Estimates, from a fitted model

For each compound: ML-estimated low-frequency dielectric constant; ML-estimated Debye temperature [K]
Ca0.69Zr0.15Cd0.46In1.7O4 = 16.2, 416
Cs3TbP2O8 = 9.5, 284
GeCl2 = 17.3, 184
Zr0.74Y0.26O1.91 = 22.6, 556
Ca5Ta4O15 = 36.4, 449
Zr2Al2PdI8Cl8 = 5.9, 127
Ba3MgO4 = 20.8, 312
LaBiO3 = 36.0, 264
Hf0.97S0.75Se1.25 = 29.6, 204
Re2Bi4O13 = 44.0, 266
K3MgF5 = 6.1, 380
CdO0.03Te0.97 = 10.6, 156
Na1.11Li0.05In1.18Ta0.66O4 = 19.2, 412
NdZrTaO6 [Pnma, No. 62] = 34.1, 453
Ba3Fe0.2Mn0.8Nb2O9 = 43.6, 419
ordered Ba1.5Sr0.5ZnO3 = 16.8, 328
Sr2CdGe2S7 = 9.7, 265
K2Pr2Zn3I2O6 = 10.7, 248
Y2CoS3O10 [Pmna, No. 53] = 7.8, 382
Ca4GdFe3O10 = 20.1, 474
CsNbSi2O7 = 9.5, 418
Tl3.7K0.3CdI6 = 17.3, 101
O2PSrTa = 41.7, 373
EuI2C2O2 = 6.5, 154